Estimated by a model fitted to DFT

ML-predicted HSE predicts that Mg on C's site next to interstitial Cr in C [Fd-3m] (remark: shallow levels aren't counted) has a donor level (0/+1) above Ev of 2.02 eV.
ML-predicted HSE gives the Cu_La–Si_La complex in hexagonal La2O3 [P-3m1] a complex binding energy (Cu_La′′′′ + Si_La′ → (Cu_La-Si_La)′′′′′, > 0 is attractive) of 0.38 eV.
ML-predicted HSE gives Cl on O's site next to interstitial Be in monoclinic ZrO2 [P21/c] a complex binding energy (Cl_O′ + Be_i× → (Cl_O-Be_i)′, > 0 is attractive) of 0.63 eV.
estimated r²SCAN predicts that Ta_i diffusion in GaAs [F-43m] (zinc-blende, q=+4) has a migration barrier of 1.99 eV.
estimated r²SCAN gives B_i diffusion in Y2O3 [Ia-3] (bixbyite, q=+3) a migration barrier of 2.05 eV.
surrogate HSE predicts that Sn on Si's site next to Sr on Si's site in beta-Si3N4 [P63/m] has a complex binding energy (neutral defects, > 0 is attractive) of 0.4 eV.
estimated HSE gives the S_O–H_i complex in polar orthorhombic HfO2 [Pca2_1] (remark: shallow levels aren't counted) a transition level (+1/+3) above Ev of 1.83 eV.
surrogate HSE predicts that Ca on Zn's site next to La on Zn's site in wurtzite ZnO [P63mc] has a complex binding energy (n-type limit, EF = Ec, > 0 is attractive) of 0.01 eV.
ML-HSE predicts that Al on Hf's site next to In on Zr's site in HfZrO4 [Pc] (an ordered alloy) has a complex binding energy (Al_Hf• + In_Zr× → (Al_Hf-In_Zr)•, > 0 is attractive) of 1.23 eV.
estimated HSE gives the K_B–La_B complex in c-BN a complex binding energy (K_B′′ + La_B× → (K_B-La_B)′′, > 0 is attractive) of 0.67 eV.
estimated HSE predicts that the Be_W–N_i complex in tungstenite (WS2) [P6_3/mmc] has a complex binding energy (EF = Ev + Eg/2, > 0 is attractive) of 1.76 eV.
ML-predicted HSE predicts that nitrogen-site chlorine neighboring vanadium at an interstitial site in wurtzite GaN [P6_3mc] (remark: shallow levels aren't counted) has a donor level (0/+1) above Ev of 3.01 eV.
ML-HSE gives the V_In–Mn_i complex in cubic In2O3 a complex binding energy (V_In× + Mn_i•• → (V_In-Mn_i)••, > 0 is attractive) of 3.64 eV.
surrogate HSE predicts that the P_C–Sr_C complex in 3C-SiC (remark: shallow levels aren't counted) has a triple donor level (+2/+3) above Ev of 0.47 eV.
ML-predicted r²SCAN gives Pd migration by the interstitial mechanism in Sc2O3 [Ia-3] (bixbyite, charge +2) a migration barrier of 1.89 eV.
ML-r²SCAN gives Mo_i diffusion in GeO2 [P4_2/mnm] (rutile, q=0) a migration barrier of 1.52 eV.
ML-HSE predicts that C replacing As complexed with Br replacing As in cubic boron arsenide [F4̄3m] has a complex binding energy (Br_As• + C_As′ → (Br_As-C_As)×, > 0 is attractive) of 0.71 eV.
ML-predicted HSE predicts that the Li_In–Sc_Ga complex in InGaZnO4 [P2/m] (ordered mixed crystal) (remark: shallow levels aren't counted) has a double acceptor level (−2/−1) above Ev of 1.1 eV.
ML-HSE gives Si on Al's site next to interstitial C in α-Al2O3 [R-3c] (remark: shallow levels aren't counted) a double acceptor level (−2/−1) above Ev of 6.78 eV.
estimated HSE predicts that Na on Cu's site next to interstitial H in Cu2O [Pn-3m] has a complex binding energy (Na_Cu× + H_i× → (Na_Cu-H_i)×, > 0 is attractive) of 0.19 eV.
estimated HSE gives the B_Al–O_N complex in w-AlN (remark: shallow levels aren't counted) a transition level (−1/+1) above Ev of 5.05 eV.
surrogate HSE gives Re incorporated on the Sn sublattice next to a Na interstitial in romarchite (SnO) a complex binding energy (Re_Sn• + Na_i• → (Re_Sn-Na_i)••, > 0 is attractive) of -0.1 eV.
ML-predicted HSE predicts that N on O's site next to interstitial Cl in rutile SnO2 [P42/mnm] has a complex binding energy (N_O•••• + Cl_i• → (N_O-Cl_i)•••••, > 0 is attractive) of -0.81 eV.
estimated HSE gives the Cd_Si–Na_i complex in Si2N2O [Cmc2_1] (remark: shallow levels aren't counted) an acceptor level (−1/0) above Ev of 1.51 eV.
ML-predicted HSE predicts that the P_O–K_i complex in quartz (SiO2) [P3_221] has a complex binding energy (P_O′ + K_i′ → (P_O-K_i)′′, > 0 is attractive) of 0.2 eV.
ML-estimated r²SCAN gives the antimony–vacancy pair moving on the zirconium sublattice in ZrN [Fm-3m] (rock-salt) a migration barrier of 3.36 eV.
ML-predicted r²SCAN predicts that Fe migration by the vacancy mechanism in TaN [P-6m2] (WC-type, on N's site, paired with a vacancy of N) has a migration barrier of 4.79 eV.
ML-HSE predicts that the Sr_Si–Zn_Hf complex in hafnon (HfSiO4) has a complex binding energy (Sr_Si• + Zn_Hf× → (Sr_Si-Zn_Hf)•, > 0 is attractive) of 2.18 eV.
ML-predicted HSE predicts that the In_Zn–Ta_Zn complex in zinc blende ZnSe has a complex binding energy (In_Zn• + Ta_Zn• → (In_Zn-Ta_Zn)••, > 0 is attractive) of -0.23 eV.
ML-HSE predicts that the C_Ga–V_Ga complex in monoclinic Ga2O3 has a complex binding energy (C_Ga• + V_Ga′′′ → (C_Ga-V_Ga)′′, > 0 is attractive) of 2.02 eV.
ML-estimated HSE gives B on Al's site next to Hf on Al's site in rhombohedral LaAlO3 [R-3c] (remark: shallow levels aren't counted) a transition level (−1/+1) above Ev of 5.33 eV.
ML-r²SCAN gives the rhenium–vacancy pair moving on the titanium sublattice in TiC [Fm-3m] (rock-salt) a migration barrier of 5.28 eV.